Estimates for ideal, clean interfaces

{"compound": "Fm-3m ZrB12(111) on Pm-3m TmAu(111)", "method": "ML-predicted r²SCAN+rVV10", "W_sep [J/m2]": 3.67}